Throughout this document, values are a machine-learned model's estimates of what the named functional would produce, not calculations or measurements. Some random noise has been added.

ML-predicted r²SCAN relaxed work of adhesion for Re(0001) on ZnO(10-10) with N impurities at 1.3e15 cm⁻² trapped beneath the film (remark: not checked against measurements): 0.47 J/m2.
Note that the ML-predicted r²SCAN relaxed separation work for the W(110)/polar orthorhombic hafnia-structured ZrO₂(110) interface with F at a dose of 1.3e15 cm^-2 (remark: not checked against measurements) is 0.94 J/m2.
Q: What is the ML-predicted r²SCAN relaxed work of adhesion for the TiAl(101)/Ti₂N(101) stack with F at a dose of 2.6e14 cm^-2 between the layers (remark: not checked against measurements)? A: 1.8 J/m2.
In ML-predicted r2SCAN+rVV10, the relaxed work of separation associated with Li₂O(111) covered first with Cr at an areal density of 4.3 nm^-2 and then with Sn(100) (remark: this method failed a lab check: a work of adhesion's change between two substrates) is 0.5 J/m2.
The ML-predicted r2SCAN+rVV10 functional places the work of separation (relaxed separated slabs minus the joined interface, per unit area, with the impurity on its preferred side) for the Ni(111)/WO₃(010) interface with F at a dose of 2.7e14 cm^-2 (remark: this method failed a lab check: a work of adhesion's change between two substrates) at 1.1 J/m2.
When In(101) on ZnO(11-20) with 1.2e15 atoms/cm² of Cl where the two meet (remark: not checked against measurements) is treated with ML-predicted r²SCAN, the relaxed separation work (lower of the values for leaving the impurity on the film or on the substrate) is 0.7 J/m2.
For W(110) in contact with rock salt-structured TaN(110) across an interface containing an amount of Ti equivalent to 1/3 ML (remark: not checked against measurements), the separation energy per unit area (after relaxation, impurity kept on the side that minimizes the energy) at the ML-predicted r²SCAN level of theory is 4.0 J/m2.
For the interface between V(110) and K-terminated KMgF₃(001) containing 2.1e14 N atoms per square centimetre (remark: this method failed a lab check: a work of adhesion's change between two substrates), we find the ML-predicted r2SCAN+rVV10 relaxed separation work (lower of the values for leaving the impurity on the film or on the substrate) to be 0.4 J/m2.
The ML-predicted r2SCAN+rVV10 functional places the work of separation after relaxation for Tl(0001)/TiC(001) with 1.1e15 atoms/cm² of Mn between film and substrate (remark: this method has passed no lab check, and failed one on pairs that react) at 2.1 J/m2.
The relaxed work of separation (impurity left on the energetically preferred surface) for WSi₂(110) coated with W(110), with Mg at 0.85 monolayer coverage at the boundary (remark: not checked against measurements), according to ML-predicted r²SCAN, is 2.62 J/m2.
As for CuZn(110) on ZrN(001) with 7.4e14 B atoms per square centimetre between them (remark: this method has passed no lab check, and failed one on pairs that react), the work of separation (relaxed, with the impurity staying on whichever surface gives the lower energy) with ML-predicted r2SCAN+rVV10 comes out at about 3.6 J/m2.
Estimated relaxed interfacial work of separation for In(101) in contact with LiF(110) across an interface containing Si at a coverage of 0.36 ML (remark: this method failed a lab check: a work of adhesion's change between two substrates) (ML-predicted r2SCAN+rVV10): 0.4 J/m2.
ML-predicted r²SCAN | the interface between Al(111) and MgF₂(110) containing 6.3 atoms/nm² of B (remark: not checked against measurements) | relaxed film-substrate work of separation | about 0.41 J/m2
With the ML-predicted r2SCAN+rVV10 functional, the work of separation (relaxed separated slabs minus the joined interface, per unit area, with the impurity on its preferred side) for the Au(111)/Ta-terminated Ta₂N(0001) interface with an amount of O equivalent to 0.92 ML (remark: this method has passed no lab check, and failed one on pairs that react) works out to 0.6 J/m2.
For Pt(111)/baddeleyite-structured HfO₂(-111) with 3.4 atoms of F per square nanometre between film and substrate (remark: this method failed a lab check: a work of adhesion's change between two substrates), the film-substrate work of separation (including relaxation, with the impurity remaining on the surface where it is more stable) expected from ML-predicted r2SCAN+rVV10 is about 1.44 J/m2.
